The following values are all machine-learning estimates of the named functional's results, rather than calculations or measurements. Some random noise has been added.

Turning to Na(110) in contact with N-ended ε-TaN-type TaN(11-21) across an interface containing 11.4 atoms/nm² of O (remark: not checked against measurements), the surrogate r2SCAN relaxed film-substrate work of separation amounts to 1.53 J/m2.
If surrogate r2SCAN+rVV10 is used for Au(001) bonded to spinel-type MgGa2O4(001) with Al at a dose of 5.8e14 cm^-2 in between (remark: this method failed a lab check: a work of adhesion's change between two substrates), the resulting separation energy per unit area (after relaxation, impurity kept on the side that minimizes the energy) is about 1.27 J/m².
Turning to the Rh(001)/spinel-type MgGa2O4(001) interface with 5.8 Al atoms per square nanometre (remark: not checked against measurements), the surrogate r2SCAN interfacial work of separation amounts to 1.7 J/m².
For VC(001) (rock salt structure) covered first with an amount of F equivalent to 0.17 ML and then with RuAl(110) (remark: this method has passed no lab check, and failed one on pairs that react), the surrogate r2SCAN+rVV10 relaxed work of separation (cost per unit area of detaching the film, with the impurity on the more favourable face) is 1.98 J/m2.
Our surrogate r2SCAN estimate of the interfacial work of separation (both surfaces relaxed, impurity retained by the one that binds it more strongly) for MgF2(110) (rutile structure) covered first with 4.0 atoms of B per square nanometre and then with Ag(001) (remark: not checked against measurements) is 0.2 J/m².
